# Output of a DFT surrogate for possibly hypothetical materials (not calculations)

[ML-DFT-r2SCAN] Ti3WAl2 (space group P4/mmm): E_form = -0.3 eV per atom
[ML-DFT-r2SCAN] Fe3Zn3Si2 (space group P-1): intraband plasma frequency = 2.1 eV
[ML-r²SCANh] AlSb (space group P63mc): static dielectric constant κ = 11
[ML-DFT-r2SCAN] non-crystalline B77Co14Si9 (remark: a learned potential made the glass): per-atom formation energy = 0.1 eV per atom
[ML-DFT-r2SCAN] LuZnSbO (space group P4/nmm), at 300 K: κ_L (isotopically pure) = 2.3 W/(m K)
[ML-DFT-r2SCAN] YFeSb (space group F-43m): average linear thermal expansion coefficient at 300 K = 13 ×10⁻⁶ K⁻¹
[ML-r²SCAN+rVV10] Pm-3m FeCo(110) on P42/mmc PtS(112) (remark: this method failed a lab check): work of separation per unit area = 2.7 J m-2
[ML-HSEsol] HgCd3Be8Te12 (space group P1): E_form = -0.5 eV per atom
[ML-r²SCAN+U] Ac2NiO4 (space group P42/ncm), neutral O vacancy, O-rich: ΔE_f = 5.4 eV
[ML-DFT-r2SCAN] ZrRh2Si2 (space group P21/m): estimated bandgap energy = 0.0 eV
[ML-r²SCAN+rVV10] K2Ag2PuTe4 (space group C2/m): E_form = -0.9 eV per atom
[an ML model of the study of adsorption in HSE06+D4 (starting from r²SCAN's structures)] (11-1) Pd7Te8 surface (space group C2/m): HSE06+D4 adsorption energy of sulfur = 0.3 eV
[ML-r²SCAN with HSE06 band edges] SrCaSn (space group Pnma), vanadium-on-Sn substitution, in the growth that favours it most (remark: further charges may be stable): E_form (E_F at midgap) = 1.4 eV
[ML-r²SCAN and r²SCAN+rVV10] Sr2BiAlSe5 (space group Cmc21): clamped-ion dielectric permittivity ε(∞) = 7.0
[ML-DFT-PBEsol] Hf5N4 (space group I4/m): bulk resistivity at room temperature = 36 μΩ cm
[ML-r²SCAN+rVV10] Pm-3m NdZn(111) deposited on Pm-3m VTc(110), fit 4 (remark: this method failed a lab check): work of separation per unit area = 3.3 J m-2
[ML-r²SCAN+rVV10] CuGeTe8S5O13 (space group Amm2): estimated bandgap energy = 0.2 eV
[ML-DFT-r2SCAN] amorphous Si83Nb15Mo2 oxynitride with 38% N (remark: a learned potential made the glass): static dielectric constant = 8
[an ML model of a dielectric-dependent hybrid + spin-orbit coupling] K0.5Ag0.5NbO3/LaAlO3 on SrTiO3(001) (remark: this method failed a lab check): VBM of K0.5Ag0.5NbO3 relative to LaAlO3 = 0.5 eV
[ML-DFT-r2SCAN] InAgSO4 (space group P63): CBM effective mass = 0.7 m_e
[ML-DFT-HSE06] Fe3As4AuO16 (space group Pca21): clamped-ion dielectric permittivity ε(∞) = 3.7
[ML-DFT-r2SCAN] Rb2TiSn3O9 (space group P2/c) (remark: without LO-TO splitting): top zone-centre optical mode = 776 1/cm
[ML-DFT-HSE06] non-crystalline As25Sb25Te21S17Ge12 (remark: a learned potential made the glass): estimated band gap excluding tail states = 1.5 eV
[ML-r²SCAN with HSE06 band edges] InSc3N4 (space group P-43m), point defect Ce(In) (remark: further charges may be stable): transition level ε(+1/0) measured from the VBM = 2.3 eV
[ML-DFT-r2SCAN] amorphous As33Ge10Se57 (remark: a learned potential made the glass): static dielectric constant = 10
[ML-r²SCAN+rVV10] Ir(111) on top of CoSi2(111) (remark: this method failed a lab check): interface separation energy = 4.3 J m-2
[ML-RPBE] Tl4SiS4 (space group Cc), (51-1) surface: RPBE adsorption energy of H = 1.1 eV
[ML-r²SCAN+rVV10] Co(0001) on Ti-ended Ti2SnC(0001) (211 MAX structure) (remark: this method failed a lab check): interface separation energy = 4.9 J m-2
[ML-r²SCAN+U] TaNb3FeGeO12 (space group I-42d): modulus of rigidity (G) = 78 GPa
[ML-RPBE] Nb3C2 (space group R-3m), (0001) surface: RPBE adsorption energy of O = -2.3 eV
[ML-r²SCAN+rVV10] Cu(001) on top of β-gallia-type Ga2O3(010) (remark: this method failed a lab check): interface separation energy = 1.8 J m-2
[ML-DFT-r2SCAN] VPd2 on top of GaN(10-10): interface energy = 1.4 J m-2